Estimated by a model fitted to DFT

With surrogate HSE06, we obtain for the complex formed by the hydrogen interstitial and the iron interstitial in Si a binding energy of the complex (energy released on pairing) for (Fe_i-H_i)^{•} formed from Fe_i^{×} + H_i^{•} of 0.71 eV. With ML-estimated HSE06, we obtain for N on O's site next to Si on O's site in wurtzite ZnO (space group P63mc) a binding energy of the complex (energy released on pairing) for (N_O-Si_O)^{••••} formed from N_O^{×} + Si_O^{••••} of 2.55 eV. With estimated HSE06, we obtain for the complex formed by a substitutional strontium impurity at the silicon site and a substitutional iron impurity at the silicon site in alpha-quartz O2Si a binding energy of the complex (energy released on pairing) for EF at midgap of -0.58 eV. Calculations on Na on Al's site next to Si on O's site in rhombohedral LaAlO3 (space group R-3c) with ML-predicted HSE06 yield a binding energy of the complex (energy released on pairing) for EF at the VBM of 2.39 eV. Calculations on interstitial tungsten (W_i) diffusion in aluminum oxide Al2O3 (space group C2/m, No. 12) (θ-phase, 3+ charge state) with ML-r2SCAN yield a migration barrier of 1.78 eV. With estimated HSE06, we obtain for the complex formed by the beryllium interstitial and a substitutional tin impurity at the aluminum site in aluminum nitride AlN a binding energy of the complex (energy released on pairing) for (Sn_Al-Be_i)^{•••} formed from Sn_Al^{•} + Be_i^{••} of -1.22 eV. Calculations on Ga on In's site next to a vacancy of In in bixbyite In2O3 (space group Ia-3) with estimated HSE06 (remark: shallow levels aren't counted) yield a charge-state transition level (1+/0) referenced to the VBM of 0.94 eV. Calculations on C on Sb's site next to Hf on Ga's site in zinc-blende GaSb (space group F-43m) with ML-predicted HSE06 yield a binding energy of the complex (energy released on pairing) for (C_Sb-Hf_Ga)^{×} formed from C_Sb′ + Hf_Ga^{•} of 0.48 eV.